At the ML-r2SCAN with HSE06 band edges level, YGa$_6$/GaN(000$\bar{1}$) (remark: this method failed a lab check) shows a hole barrier of 2.5 eV.
At the ML-r2SCAN with HSE06 band edges level, Ru$_2$Si/AlN(0001) (remark: this method failed a lab check) shows a hole barrier of 3.0 eV.
According to ML-r2SCAN with HSE06 band edges, ZrRu$_2$/CdZnTe$_2$(110) (remark: this method failed a lab check) has a hole barrier of 1.1 eV.
At the ML-r2SCAN with HSE06 band edges level, TiIr$_3$/Si(001) (remark: this method failed a lab check) shows a hole barrier of 0.5 eV.
At the ML-r2SCAN with HSE06 band edges level, VNi$_2$Ga/AlAs(001) (remark: this method failed a lab check) shows a hole barrier of 1.2 eV.
At the ML-r2SCAN with HSE06 band edges level, TiCu$_2$Al/CdS(0001) (remark: this method failed a lab check) shows a hole barrier of 2.3 eV.
According to ML-r2SCAN with HSE06 band edges, LaZn$_4$/Ge(001) (remark: this method failed a lab check) has a hole barrier of 0.3 eV.
At the ML-r2SCAN with HSE06 band edges level, NbPtSi on BeTe(001) (remark: this method failed a lab check) shows a hole barrier of 0.4 eV.
At the ML-r2SCAN with HSE06 band edges level, CuAl$_2$/GaN(000$\bar{1}$) (remark: this method failed a lab check) shows a hole barrier of 2.8 eV.
According to ML-r2SCAN with HSE06 band edges, Zr2Pd on GaAs(110) (remark: this method failed a lab check) has a hole barrier of 0.8 eV.
According to ML-r2SCAN with HSE06 band edges, Pt$_3$Pb/BeTe(001) (remark: this method failed a lab check) has a hole barrier of 0.5 eV.
According to ML-r2SCAN with HSE06 band edges, RuB2 on O-terminated diamond(110) (remark: this method failed a lab check) has a hole barrier of 2.2 eV.
According to ML-r2SCAN with HSE06 band edges, Ca3Au on Ge(111) (remark: this method failed a lab check) has a hole barrier of 0.2 eV.
According to ML-r2SCAN with HSE06 band edges, NbPd$_3$/InAlAs$_2$(110) (remark: this method failed a lab check) has a hole barrier of 0.8 eV.
According to ML-r2SCAN with HSE06 band edges, Pt5Ga3 on ZnO(10-10) (remark: this method failed a lab check) has a hole barrier of 2.4 eV.
According to ML-r2SCAN with HSE06 band edges, AuZn/ZnTe(001) (remark: this method failed a lab check) has a hole barrier of 0.7 eV.